Estimates, from a fitted model

Each compound, then its ML-estimated static relative permittivity
Ba3CoTa0.2Nb1.8O9 | 33.3
KO8P2Ta | 11.4
Mn5Nb2S15Ta2 | 26.4
Al2Co3O13Sm3Zn | 14.9
Hf2O7Sm2 | 27.8
CFeNb2O12Sr4 | 22.1
NbNdO6Sr2 (#12) | 31.8
La2Zr1.9Ce0.1O7 | 27.5